Estimated by a model fitted to DFT

cubic SrHg (100) deposited on hexagonal BaAgP (10-10) was studied in surrogate r2SCAN+rVV10 (remark: this method failed a lab check: work of separation), where its work of separation equals 1.03 J/m².
Within surrogate r2SCAN+rVV10, Fe (110) on a VB (101) substrate (remark: this method has passed no lab check, and failed one on pairs that react) is found to have a work of separation of 4.9 J/m².
Within surrogate r2SCAN+rVV10, orthorhombic HfSi (001) deposited on orthorhombic NiGe (101) is found to have a work of separation of 3.15 J/m².
Within surrogate r2SCAN+rVV10, I-42m Cu2CdGeTe4(001) on R-3m RbSmO2(0001) is found to have a work of separation of 0.41 J/m².
Within surrogate r2SCAN+rVV10, zircon-type TbAsO4 (100) deposited on half-Heusler YPtSb (110) is found to have a work of separation of 1.41 J/m².
bcc Na (100) deposited on cubic RbCl (100) was studied in surrogate r2SCAN+rVV10 (remark: this method failed a lab check: work of separation), where its work of separation equals 0.13 J/m².
rhombohedral RbLuS2 (0001) deposited on TiSi2-type RuAl2 (001) was studied in surrogate r2SCAN+rVV10, where its work of separation equals 0.35 J/m².
Within surrogate r2SCAN+rVV10, Fm-3m Au(111) on Cmcm HfSi2(010) is found to have a work of separation of 3.13 J/m².